Estimates for ideal, clean interfaces

crystal	theory	remark	work of separation [J/m²]
P6222 NbSi2(10-10) on Fm-3m Rh(110)	surrogate r²SCAN+rVV10	-	5.9
Sc(0001) coating on WSi-terminated W$_{5}$Si$_{3}$(110) (W5Si3 type)	surrogate r²SCAN+rVV10	this method has passed no lab check, and failed one on pairs that react	4
Pm-3m TbMg(100) on Cmcm LaRh(111)	surrogate r²SCAN+rVV10	-	1.9
I4/m Ta4N5(001) on Fm-3m SrS(100)	surrogate r²SCAN+rVV10	this method failed a lab check: work of separation	0.9
I4/mmm In(001) on Pnma Sb2Se3(100)	surrogate r²SCAN+rVV10	this method failed a lab check: work of separation	0.4
SnS$_{2}$(0001) (P$\bar{3}$m1)/Ca$_{4}$As$_{2}$O(001) (I4/mmm) stack	surrogate r²SCAN+rVV10	-	0.7
Co$_{2}$AlSi$_{2}$(0001) (P$\bar{3}$m1)/Rh(110) (Fm$\bar{3}$m) stack	surrogate r²SCAN+rVV10	-	4.8
TaAs$_{2}$(20$\bar{1}$) (C2/m)/Ba$_{3}$SnO(111) (Pm$\bar{3}$m) stack	surrogate r²SCAN+rVV10	-	2
MgB$_{2}$(10$\bar{1}$0) (P6/mmm)/V$_{6}$Si$_{5}$(011) (Ibam) stack	surrogate r²SCAN+rVV10	-	4.8
P63/mmc Tm(0001) on R-3c Ga2O3(0001)	surrogate r²SCAN+rVV10	this method failed a lab check: work of separation	3.2
Pnma BaCu2S2(001) on P-4m2 InGaSb2(100) [zincblende (110)]	surrogate r²SCAN+rVV10	-	0.8
GaAs(100) (F$\bar{4}$3m)/Ba$_{3}$In$_{2}$O$_{6}$(001) (I4/mmm) stack	surrogate r²SCAN+rVV10	-	1